Machine-learning estimates, not calculations

With ML-r2SCAN+rVV10, we obtain for Zr2InN(0001) on an YPd3(111) substrate an interface separation energy of 3.72 J m-2. Calculations on TiRu(100) on a LiZn(100) substrate with ML-r2SCAN+rVV10 yield an interface separation energy of 3.82 J m-2. Calculations on Hf2Si(001) on a Zr2Si(001) substrate with ML-r2SCAN+rVV10 yield an interface separation energy of 5.04 J m-2. Calculations on Pt(100) on a tetragonal BaTiO3(110) substrate with ML-r2SCAN+rVV10 (remark: this method failed a lab check: work of separation) yield an interface separation energy of 1.42 J m-2.